Q: What does ML-r²SCAN give for the (001) facet of tetragonal Ca₁₀S₁₉ (P4₂/n, #86) (from the bulk band edges)?
A: The ionization energy is 5.70 eV.

Q: What does ML-HSE give for the (110) surface of Ba2FeTeO6 (C2/m) (from the bulk band edges)?
A: The ionization energy is 3.47 eV.

Q: What does ML-HSE give for the (310) facet of tetragonal Be₄CaBaN₄ (P4/nbm, #125) (from the bulk band edges)?
A: The ionization energy is 3.68 eV.

Task: estimate the ML-HSE result for the (001) surface of CoGa3Si2O10 (P21212) (from the bulk band edges).
Answer: ionization energy 9.48 eV

Task: estimate the ML-HSE result for the (10-10) surface of TlMnAs3S6 (P31c) (from the bulk band edges).
Answer: ionization energy 5.94 eV

Q: What does ML-HSE give for the (011̄4) facet of trigonal GeAs₄Se₄ (P3̄m1, #164) (from the bulk band edges)?
A: The ionization energy is 4.74 eV.

Task: estimate the ML-r²SCAN result for the (010) surface of MgTa2S4 (Imm2) (from the bulk band edges).
Answer: ionization energy 4.03 eV

Q: What does ML-HSE give for the (001) facet of monoclinic CrCl₃·6H₂O (C2/c, #15) (from the bulk band edges)?
A: The ionization energy is 7.71 eV.